{"compound": "Ga2Te3", "space_group": "R-3c", "method": "ML-DFT-r2SCAN", "B0 [GPa]": 50.5}